Rough figures, taken from calculations and perturbed at random.

Within approximate HSE06, the energy barrier for migration along [0 0 1] for diffusion of the Ti_Sn-v_Sn complex in tetragonal SnO₂ (P4₂/mnm, rutile, net charge -4) comes to about 3.21 eV.
Evaluating the energy barrier for migration along [0 0 1] for Ga migration by the interstitial mechanism in SiO2 (P3221, α-quartz, charge +1) with approximate r2SCAN gives about 0.14 eV.
Turning to migration of the Ar interstitial in hexagonal SiC (P6₃mc, 4H, net charge 0) (remark: At the highest saddle the closed shell isn't the lowest electronic state), the approximate r2SCAN barrier to migration along the (0 0 1) plane amounts to 2.31 eV.
The entry for migration of the Zr interstitial in cubic ZnTe (F4̄3m, zinc-blende, singly positive, unpaired electrons: 3) (remark: The search reached its limit of time before it had tried every likely hop, so a lower path is likelier than usual; If the spin changes on the way, to 1 unpaired electrons, the barrier in r2SCAN could be as low as 1.38 eV) records the approximate HSE06 migration barrier for 3D percolation as 2.4 eV.
System: migration of the Sb interstitial in orthorhombic Si₂N₂O (Cmc2₁, orthorhombic, singly negative); functional: approximate HSE06; energy barrier for migration along [0 0 1]: about 0.45 eV.
For migration of the Sb interstitial in cubic ZnS (F4̄3m, zinc-blende, singly positive), we find the approximate HSE06 migration barrier for 3D percolation to be 1.40 eV.
For migration of the Zn interstitial in trigonal La₂O₃ (P3̄m1, hexagonal, net charge 0), the barrier to migration along the (0 0 1) plane expected from approximate r2SCAN is about 1.0 eV.
Applied to Fe migration by the interstitial mechanism in AlAs (F-43m, zinc-blende, charge +1, unpaired electrons: 3), approximate r2SCAN gives the migration barrier for 3D percolation as 0.43 eV.
As for migration of the Ge interstitial in cubic BN (F4̄3m, zinc-blende, doubly positive), the migration barrier for 3D percolation with approximate r2SCAN comes out at about 4.86 eV.
What does approximate r2SCAN give for the migration barrier for 3D percolation of diffusion of the Au_Pt-v_Pt complex in cubic Pt (Fm3̄m, fcc)? about 0.7 eV.
